compound & functional & remark & electron barrier [eV] \\
\hline
ScAs deposited on Si(111) & ML-r²SCAN with HSE06 band edges & this method failed a lab check & 0.30 \\
cubic Pb(111)/cubic Th$_3$P$_4$(100) & ML-r²SCAN+rVV10 with HSE06 band edges & this method failed a lab check & -0.17 \\